Values estimated by a neural network for materials that may not exist (not calculations)

ML-r²SCAN and r²SCAN+rVV10 run on monoclinic MnPbS4Sr2 (space group Pm, no. 6) finished: εs = 20.3
ML-DFT-r2SCAN run on monoclinic CaF5Rh (space group C2/c, no. 15) finished: εs = 5.59